Calculated results with some random noise added

alpha-Al2O3 (space group R-3c), C on O's site next to interstitial Cu by approximate HSE06 (remark: the host may rearrange around C_O–Cu_i(-3); the host may rearrange around Cu_i(-1); a level of C_O–Cu_i may be missing) → binding energy (energy released on pairing) for (C_O–Cu_i) (q = -3) from C_O (q = -2) + Cu_i (q = -1) 0.91 eV
4H-silicon carbide, S substituting for C adjacent to vanadium substituting for Si by approximate HSE06 → (3+/2+) thermodynamic transition level above the valence band edge 0.03 eV
monoclinic hafnium oxide (space group P2_1/c), In substituting for Hf adjacent to N substituting for O by approximate HSE06 → binding energy (energy released on pairing) for (In_Hf–N_O) (q = +4) from In_Hf (q = 0) + N_O (q = +4) 1.71 eV
α-quartz silica, Sn substituting for Si adjacent to a Si vacancy by approximate HSE06 (remark: Sn_Si–v_Si(-2) can rearrange into a lower defect; Sn_Si–v_Si(-2) may not be converged; Sn_Si–v_Si(-4) may not be converged; Sn_Si–v_Si can rearrange into a lower defect) → (2−/4−) thermodynamic transition level above the valence band edge 5.32 eV
wurtzite gallium nitride, B substituting for Ga adjacent to the N self-interstitial by approximate HSE06 → (0/1−) thermodynamic transition level above the valence band edge 2.5 eV
wurtzite aluminum nitride (space group P6_3mc), N self-interstitial by approximate HSE06 → (1+/0) thermodynamic transition level above the valence band edge 1.85 eV
baddeleyite (zirconia), Ca substituting for Zr adjacent to N substituting for O by approximate HSE06 (remark: the host may rearrange around Ca_Zr(0); the host may rearrange around N_O(+3)) → binding energy (energy released on pairing) for (Ca_Zr–N_O) (q = +3) from Ca_Zr (q = 0) + N_O (q = +3) 2.54 eV
monoclinic HZO (space group Pc), H interstitial adjacent to the O self-interstitial, ordered alloy phase by approximate HSE06 → binding energy (energy released on pairing) for (H_i–O_i) (q = -3) from H_i (q = -1) + O_i (q = -2) -0.05 eV
monoclinic gallium oxide, Be substituting for Ga adjacent to C substituting for O by approximate HSE06 → (1−/2−) thermodynamic transition level above the valence band edge 4.16 eV